Surrogate-model predictions for possibly hypothetical materials (not simulated directly)

AlB2-type YSi₂(101̄0)/orthorhombic CaSO₄(010) stack | ML-r2SCAN+rVV10 with HSE06 band edges (remark: this method failed a lab check) | hole barrier: 4.50 eV
I4/mcm Ta2Ni(101) on R-3m Bi2Se3(0001) | ML-r2SCAN+rVV10 with HSE06 band edges (remark: this method failed a lab check) | hole barrier: 0.71 eV
cubic CoSi₂(110)/zircon-type TbVO₄(100) stack | ML-r2SCAN+rVV10 with HSE06 band edges (remark: this method failed a lab check; 4f levels left out) | hole barrier: 4.02 eV
P63/mmc PtSb(10-11) on Amm2 BaTiO3(010) | ML-r2SCAN+rVV10 with HSE06 band edges (remark: this method failed a lab check) | hole barrier: 2.98 eV
bcc Ta(110)/orthorhombic InSbS₃(001) stack | ML-r2SCAN+rVV10 with HSE06 band edges (remark: this method failed a lab check) | hole barrier: 1.64 eV
orthorhombic W₂C(101)/orthorhombic PtF₄(110) stack | ML-r2SCAN+rVV10 with HSE06 band edges (remark: this method failed a lab check) | hole barrier: 1.93 eV
TiSi₂(010) (Cmcm)/cubic SrF₂(110) stack, coincidence cell 2 | ML-r2SCAN+rVV10 with HSE06 band edges (remark: this method failed a lab check) | hole barrier: 7.17 eV
Cmcm TiSi2(021) on I-42m Cu2CdSnTe4(001) | ML-r2SCAN+rVV10 with HSE06 band edges (remark: this method failed a lab check) | hole barrier: 0.36 eV
orthorhombic Cu₃Ge(001)/cubic BaS(100) stack | ML-r2SCAN+rVV10 with HSE06 band edges (remark: this method failed a lab check) | hole barrier: 2.10 eV
P4/mmm TiAl(001) on I-42d CdGeAs2(101) | ML-r2SCAN+rVV10 with HSE06 band edges (remark: this method failed a lab check) | hole barrier: 0.37 eV
cubic ZrB₁₂(100)/cubic CaO(100) stack | ML-r2SCAN+rVV10 with HSE06 band edges (remark: this method failed a lab check) | hole barrier: 4.00 eV
Fm-3m Au(111) on I-42m Cu2HgGeS4(110) | ML-r2SCAN+rVV10 with HSE06 band edges (remark: this method failed a lab check) | hole barrier: 0.68 eV